Learned estimates of DFT results for materials that may not exist.

We ran ML-r²SCAN+U on a (10-11) slab of Cs3 O4 Ta1 in R-3m, no. 166 and found that its surface energy γ is 0.20 J/m2.
We ran ML-r²SCAN on a (001) slab of Ba1 Ge1 Pd1 Pr1 Si1 in I-4, no. 82 and found that its surface energy γ is 0.68 J/m2.
When a (010) slab of As4 Cd3 Ga4 Se4 Zn1 in Pmm2, no. 25 is calculated with ML-r²SCAN, the surface energy γ is 0.47 J/m2.
We ran ML-PBEsol on the (103) surface of Re2Be in I4/mmm and found that its surface energy γ is 3.28 J/m2.
We ran ML-r²SCAN+rVV10 on the (112) surface of HgZnGeS4 in I-4 and found that its surface energy γ is 0.60 J/m2.
We ran ML-r²SCAN on a (103) slab of O5 S1 Ti1 in P212121, no. 19 and found that its surface energy γ is 0.71 J/m2.
When a (112) slab of Ag1 O7 Pb1 Pt2 in Imma, no. 74 is calculated with ML-r²SCAN, the surface energy γ is 1.23 J/m2.
We ran ML-r²SCAN+rVV10 on the (1-10) surface of Mn6La2ZnSn2Te13 in P-1 and found that its surface energy γ is 0.45 J/m2.
We ran ML-r²SCAN+rVV10 on a (110) slab of Cl6 Fe1 I3 in C2/c, no. 15 and found that its surface energy γ is 0.14 J/m2.
When the (010) surface of Sr2PH in P21/c is calculated with ML-r²SCAN+rVV10, the surface energy γ is 0.75 J/m2.
When a (001) slab of Ac1 Rh2 Zn2 in P4/nmm, no. 129 is calculated with ML-r²SCAN, the surface energy γ is 1.29 J/m2.
We ran ML-r²SCAN on a (100) slab of C3 Ta1 Ti2 in Pnma, no. 62 and found that its surface energy γ is 1.75 J/m2.
We ran ML-r²SCAN on the (100) surface of AlGeVO6 in Pc and found that its surface energy γ is 1.04 J/m2.
When a (11-1) slab of C4 Hf8 N3 in C2/m, no. 12 is calculated with ML-r²SCAN+rVV10, the surface energy γ is 2.34 J/m2.
We ran ML-r²SCAN on a (010) slab of Ge5 Y3 in Pmmm, no. 47 and found that its surface energy γ is 0.85 J/m2.
We ran ML-r²SCAN on a (111) slab of B2 Ga2 O7 Ra1 in Cmcm, no. 63 and found that its surface energy γ is 0.93 J/m2.
When a (20-25) slab of S32 Sc1 Ti15 in R-3m, no. 166 is calculated with ML-r²SCAN+rVV10, the surface energy γ is 0.51 J/m2.
We ran ML-r²SCAN on a (103) slab of Co1 Rh4 Ti5 in P4/mmm, no. 123 and found that its surface energy γ is 2.06 J/m2.
We ran ML-r²SCAN on the (312) surface of MgNi3Sn4Pd24 in Pm-3 and found that its surface energy γ is 1.52 J/m2.
We ran ML-r²SCAN on the (100) surface of Ti2VAl in P4/mmm and found that its surface energy γ is 2.14 J/m2.
We ran ML-r²SCAN on a (100) slab of Dy6 O5 Pt3 Sc1 in F-43m, no. 216 and found that its surface energy γ is 1.16 J/m2.
We ran ML-r²SCAN on a (10-11) slab of Sc2 Se1 Te1 in P63/mmc, no. 194 and found that its surface energy γ is 0.81 J/m2.
When a (101) slab of Au2 Ga2 S1 Se3 in C2, no. 5 is calculated with ML-r²SCAN, the surface energy γ is 0.30 J/m2.
We ran ML-r²SCAN+rVV10 on a (101) slab of Cd1 Lu2 S4 in I-42d, no. 122 and found that its surface energy γ is 0.87 J/m2.